Q: What does ML-r²SCAN+rVV10 and PBEsol give for Be1 Rb1 Sc1 Te3 (space group Cmcm, No. 63)?
A: The static relative permittivity is 14.

Task: estimate the ML-DFT-r2SCAN result for Ca4IrO6 (space group R-3c).
Answer: static relative permittivity 17

Q: What does ML-r²SCAN+U+rVV10 and HSE06 give for Na3MoBr6 (space group P-31c)?
A: The static relative permittivity is 5.3.

Task: estimate the ML-r²SCAN and r²SCAN+rVV10 result for Cd4 Hg1 Te6 Zn1 (space group C2/c, No. 15).
Answer: static relative permittivity 13

Q: What does ML-r²SCAN and r²SCAN+rVV10 give for Cs1 N2 O7 Sb1 (space group P3m1, No. 156)?
A: The static relative permittivity is 9.

Q: What does ML-r²SCAN and HSE06 give for strontium lanthanum aluminate (SrLaAlO₄) (space group P4₂/nmc, No. 137)?
A: The static relative permittivity is 20.

Q: What does ML-r²SCAN and r²SCAN+rVV10 give for Ag2 Hg2 S4 Se1 Si1 (space group P1, No. 1)?
A: The static relative permittivity is 16.

Q: What does ML-DFT-r2SCAN give for calcium pyrovanadate (Ca₂V₂O₇) (space group C2/m, No. 12)?
A: The static relative permittivity is 10.

Task: estimate the ML-r²SCAN and HSE06 result for F6 Ga1 Nb1 (space group P312, No. 149).
Answer: static relative permittivity 13

Task: estimate the ML-r²SCAN+rVV10 and HSE06 result for C₄H₄CuN₄O₆ (space group Pmna, No. 53).
Answer: static relative permittivity 4.3

Task: estimate the ML-r²SCAN+U and HSE06 result for clinopyroxene CaCoSi₂O₆.
Answer: static relative permittivity 8

Q: What does ML-r²SCAN+U, with HSE06's ε∞ give for Li2 Ni2 O12 S3 (space group C2/c, No. 15)?
A: The static relative permittivity is 7.

Task: estimate the ML-r²SCAN and r²SCAN+rVV10 result for Ag2 K1 Se4 Ta1 (space group Ama2, No. 40).
Answer: static relative permittivity 8

Task: estimate the ML-r²SCAN and HSE06 result for Cu1 F1 K1 O4 Se1 (space group C2/c, No. 15).
Answer: static relative permittivity 7

Task: estimate the ML-r²SCAN+U and PBEsol+U result for Fe2 N1 O5 (space group C2/c, No. 15).
Answer: static relative permittivity 22

Task: estimate the ML-r²SCAN and HSE06 result for Co1 Fe2 Li3 O6 (space group C2/m, No. 12).
Answer: static relative permittivity 17

Q: What does ML-r²SCAN and PBEsol+U give for Cr3 Lu1 Mg3 Sc2 Se12 (space group R3m, No. 160)?
A: The static relative permittivity is 14.

Q: What does ML-r²SCAN and r²SCAN+rVV10 give for TlYS2 (space group R-3m)?
A: The static relative permittivity is 22.

Task: estimate the ML-r²SCAN+U and HSE06 result for Ir1 Ni1 O6 Sc2 (space group P2₁/c, No. 14).
Answer: static relative permittivity 19

Q: What does ML-DFT-HSE06 give for B1 Bi3 La3 Nd1 O12 (space group P1, No. 1)?
A: The static relative permittivity is 24.

Q: What does ML-DFT-r2SCAN give for Al1 O6 Ta2 (space group P4₂/mnm, No. 136)?
A: The static relative permittivity is 27.

Task: estimate the ML-DFT-r2SCAN result for V3SbO9 (space group P21/c).
Answer: static relative permittivity 12

Q: What does ML-DFT-r2SCAN give for RbPaGeO5 (space group C2/c)?
A: The static relative permittivity is 12.

Task: estimate the ML-DFT-r2SCAN result for Ga19 P4 Sb15 (space group R3, No. 146).
Answer: static relative permittivity 16

Q: What does ML-r²SCAN and r²SCAN+rVV10 give for Sr3Si2As4 (space group C2/c)?
A: The static relative permittivity is 14.

Q: What does ML-r²SCAN+rVV10 give for Cr1 Cu1 Pt3 S5 (space group P-1, No. 2)?
A: The static relative permittivity is 18.

Task: estimate the ML-DFT-r2SCAN result for LiTaMoO6 (space group R3).
Answer: static relative permittivity 36

Q: What does ML-DFT-HSE06 give for Al2Si2O7 (space group C2/c)?
A: The static relative permittivity is 6.3.

Task: estimate the ML-r²SCAN, with HSE06's ε∞ result for Ba3 In4 Ni1 O24 Pu4 (space group P-31c, No. 163).
Answer: static relative permittivity 14

Q: What does ML-DFT-r2SCAN give for Ga3 I1 Na4 O12 Si3 (space group P-43n, No. 218)?
A: The static relative permittivity is 5.3.

Q: What does ML-r²SCAN0 give for C₂₈H₃₀N₄NiO₈ (space group P-1, No. 2)?
A: The static relative permittivity is 3.8.

Q: What does ML-DFT-r2SCAN give for Ag2 Al2 Se3 Te1 (space group Pm, No. 6)?
A: The static relative permittivity is 9.